Rough figures, taken from calculations and perturbed at random.

[approximate hybrid DFT (HSE06)] The metastable transition level ε(+1/0) measured from the VBM for an interstitial H atom (Hᵢ) in h-BN is about 3.65 eV.
Our approximate HSE06 + spin-orbit coupling estimate of the E_seg relative to the bulk for the Si/amorphous Ti₀.₅₀Si₀.₅₀ interface (sample 7) with Sn in place of Si at site 1 of layer 1 (neighboring atoms: 3 Ti and 3 Si) is -0.08 eV.
This section concerns Sb for Si in plane 4 (site 1, with 4 Si as neighbours) at a contact of amorphous Ti0.50Si0.50 on Si, sample 14, whose electron barrier height shift in approximate r2SCAN (VASP, unrelaxed) is -0.55 eV.
Question: For Ta₃Fe on top of amorphous silica (remark: a learned potential made the glass), what is the unrelaxed work of separation in approximate DFT (r2SCAN)? Answer: about 2.58 J/m².
Evaluating the electron barrier height shift for Se_Si at the a-Ti₀.₅₀(Si,Ge)0.50/Si₀.₅Ge₀.₅ interface (wide sample 1, layer 1, site 1, nearest neighbors: 2 Ge, 2 Si) with approximate HSE06 + spin-orbit coupling gives -0.27 eV.
For Sc substituting for Al, Ga or In at the In₀.₅Al₀.₅As/In₀.₅Ga₀.₅As(001) interface (1.44 × 10¹⁴ atoms per square centimeter), the energy to transfer the dopant from the In₀.₅Al₀.₅As interior to the interface at the approximate hybrid DFT (HSE06) level of theory is about 0.02 eV.
Based on approximate HSE06 + spin-orbit coupling, the CBM of the second layer relative to the first layer for Ge/Si0.34375Ge0.65625 on Ge(001) is estimated at about -0.03 eV.
If you need the grain boundary segregation energy per defect for a Σ27(115) CSL boundary in copper with interstitial C in void 1 and C substituted for the loosely packed Cu atom in the 2-fold cell, approximate DFT (r2SCAN) gives about -1.00 eV.
In approximate DFT (r2SCAN), the Q (diffusion) associated with vacancy-assisted diffusion of substitutional Mn on Rh sites in fcc Rh is 3.70 eV.
We report the approximate hybrid DFT (HSE06) complex binding energy (B_Si⁻¹ + Vac_Si⁰ ⇌ (B_Si–Vac_Si)⁻¹, energy released on pairing) for the B-vacancy pair (BSi–VSi) in zinc-blende Si₀.₅Ge₀.₅ (ordered alloy) (remark: B_Si–v_Si can rearrange into a lower defect; B_Si(-1) can rearrange into a lower defect) as 0.5 eV.
